A machine-learned model estimated all of the following values to approximate the stated functional; they are not calculations or measurements. Some random noise has been added.

Estimated relaxed work of separation (impurity left on the energetically preferred surface) for an interface holding 5.7 atoms of Cr per square nanometre between Ta(110) and MgO(001) (rock salt structure) (remark: not checked against measurements) (ML-predicted r2SCAN): 1.1 J/m2.
When the RhO2 (relaxed from COD 1538934)/Ge(111) heterointerface hosting S at a site normally held by Ge (remark: an idealized interface) is treated with ML-predicted r2SCAN, the interfacial dopant segregation energy is -2.48 eV.
If you need the impurity-modified work of separation for Cr(110) bonded to N-ended TaN(11-21) (ε-TaN structure) with a sheet density of 2.9e14 B atoms per cm² in between (remark: not checked against measurements), ML-predicted r2SCAN gives 3.9 J/m².
The defect-defect binding energy obtained with ML-predicted HSE06 for a complex of Y substituting for Si and a single Be atom replacing Ge at nearest-neighbour separation in SiGe (F-43m) (remark: all defects neutral) is 1.72 eV.
In ML-predicted HSE06, the binding energy associated with the first-neighbour pair formed by substitutional Fe on the W site and a single Pd adatom in monolayer WSe2 (remark: all defects neutral) is 2.3 eV.
In ML-predicted r2SCAN, the segregation energy (dopant energy at the best interface site minus that inside the semiconductor) associated with the In_Ge substitutional defect located at the Ge(110)/Tl boundary (remark: an idealized interface) is -0.7 eV.
According to ML-predicted HSE06, the association energy (energy released on pairing, with all species neutral) for a defect pair in GaAs with a single W interstitial next to a single Pd atom replacing Ga equals about 1.3 eV.
Result for La on the W sublattice paired with an adsorbed F atom at nearest-neighbour distance in monolayer WS2, ML-predicted HSE06 level, binding energy (cost of moving the two defects far apart, all species neutral): 2.3 eV.
Entry for substitutional W on the Hf site paired with the Ca-on-Hf substitution at nearest-neighbour distance in HfZrO4: ML-predicted HSE06 defect-pair binding energy (all species neutral, positive for attraction) = 2.0 eV.
